Machine-learning estimates, not calculations

zinc-blende AlAs (F-43m), V_Al vacancy beside a Zn_Al substitution
functional: surrogate HSE06
fixed-charge binding energy for Zn_Al(-1) + v_Al(+1) + h⁺ → Zn_Al–v_Al(+1): 0.49 eV

wurtzite GaN, Y_Ga-V_Ga complex
functional: estimated HSE06
binding energy (positive if they attract) (Fermi level at the valence band's top): 0.46 eV

wurtzite AlN, nearest-neighbour configuration of one Ba atom in place of a host Al atom and one Ca atom in place of a host Al atom
functional: ML-estimated HSE06
binding energy (positive if they attract) (Fermi level at the valence band's top): 0.33 eV

c-Si, nearest-neighbour configuration of an interstitial Fe atom and O at a site normally held by Si
functional: ML-estimated HSE06
binding energy of the +1 complex: 1.28 eV

HfZrO4 (Pc), nearest-neighbor pair of substitutional W on the Hf sublattice and Ta on the Hf site, an ordered alloy
functional: ML-HSE06
binding energy (positive if they attract) (Ta_Hf(0) + W_Hf(-2) → Ta_Hf–W_Hf(-2)): 0.46 eV

CuAu-I ordered InGaAs2, C_As-P_Ga pair, an ordered alloy
functional: ML-estimated HSE06
binding energy (positive if they attract) (C_As(-1) + P_Ga(+2) → C_As–P_Ga(+1)): 0.75 eV

2H-WSe2 (P63/mmc), Li_W-Te_Se pair
functional: ML-estimated HSE06
Fermi-level-dependent binding energy at the conduction band's bottom: 0.13 eV

β-Si3N4, As on Si's site next to Zr on Si's site
functional: ML-estimated HSE06
binding energy when E_F lies at mid-gap: 0.15 eV

zinc-blende SiGe (F-43m), H_Si-In_Ge pair, an ordered alloy
functional: surrogate HSE06
binding energy with the Fermi level at mid-gap: 0.54 eV

β-Ga2O3, calcium substituting for gallium next to substitutional niobium on the gallium sublattice
functional: ML-HSE06
energy gain upon Ca_Ga(-1) + Nb_Ga(+1) → Ca_Ga–Nb_Ga(0): 0.54 eV

HfO2 (Pca21), Ta_Hf-Ni_i complex
functional: ML-HSE06
reaction energy gain for Ta_Hf(-3) + Ni_i(-2) → Ta_Hf–Ni_i(-5): 0.75 eV

α-quartz SiO2, P_Si-Na_i complex
functional: estimated HSE06
binding energy with the Fermi level at mid-gap: -1.29 eV

rhombohedral LaAlO3, K on the Al site paired with a La vacancy
functional: estimated HSE06
energy lowering upon pairing, K_Al(-1) + v_La(-3) → K_Al–v_La(-4): 0.7 eV

wurtzite ZnO, Cu on Zn's site next to Nb on Zn's site
functional: estimated HSE06
binding energy of the 0 complex: 0.6 eV

zinc-blende GaSb (F-43m), Na at a Ga site paired with a Sn_Ga substitution
functional: estimated HSE06
complex binding energy for total charge -1: 0.43 eV

zinc-blende CdTe (F-43m), C at an interstitial site immediately neighbouring Zn occupying one Cd site
functional: ML-estimated HSE06
binding energy of the pair in charge state +2: 0.29 eV

rutile SnO2, aluminum in place of one tin atom paired with an arsenic atom occupying a tin site
functional: surrogate HSE06
complex binding energy for total charge 0: 0.5 eV

A-La2O3, C_La substitution beside C at a La site
functional: estimated HSE06
binding energy with pair and constituents neutral: 3.64 eV

alpha-Al2O3 (R-3c), Ba_Al-V_O complex
functional: surrogate HSE06
binding energy (positive if they attract) (Ba_Al(-1) + v_O(+1) → Ba_Al–v_O(0)): 2.75 eV

anatase TiO2, interstitial F next to a Li_i interstitial
functional: ML-predicted HSE06
binding energy of the complex formed via F_i(-1) + Li_i(+1) → F_i–Li_i(0): 0.3 eV

antiferrodistortive SrTiO3, nearest-neighbor pair of a Fe_i interstitial and Mg replacing a Sr atom
functional: ML-estimated HSE06
energy lowering upon pairing, Mg_Sr(0) + Fe_i(+3) + h⁺ → Mg_Sr–Fe_i(+4): 0.63 eV

diamond-cubic Ge (Fd-3m), As_Ge-Zn_Ge pair
functional: estimated HSE06
binding energy of the pair in charge state -1: 0.87 eV

fluorite CaF2, Se substituting for F and O substituting for F on neighbouring sites
functional: ML-HSE06
binding energy of the complex formed via O_F(+1) + Se_F(+2) → O_F–Se_F(+3): 1.72 eV

InGaZnO4 (P2/m), selenium atom occupying an oxygen site paired with tungsten replacing an indium atom, an ordered alloy
functional: ML-estimated HSE06
binding energy (positive if they attract) (Se_O(0) + W_In(+1) → Se_O–W_In(+1)): 0.16 eV